Estimates, from a fitted model

ML-estimated Debye temperature Θ_D [kelvin]:
Co0.7Pt0.3Sb3, 287
NbIrTiPdHf, 279
BiRu, 200
AgIn0.92Bi0.08Te2, 154
Bi2Rh3.1Ho0.4S2, 215
cubic Fe0.03Ni0.97 (space group Fm-3m, no. 225), 469
Eu6Ni2Sn7, 203
SrO3Au, 309
NdSm2, 162
tetragonal ZnPdSi3 (space group I4mm, no. 107), 398
Hf0.21Zr0.79Ge2, 393
cubic V0.08Nb0.92 (space group Im-3m, no. 229), 268
tetragonal YNCoO (space group P4/nmm, no. 129), 429
As2Pd2Pr, 260
La3Pd4Bi13 (space group Pm-3n), 155
Dy4AsNi, 218
RbZnAs, 237
monoclinic Ho2CdO4 (space group C2/m, no. 12), 339
YSn6Ge6, 252
Cr2SnB, 436
AlC6, 806
Sr3NiPrO6 (space group R-3c), 375
tetragonal CaSiP2 (space group I-42d, no. 122), 374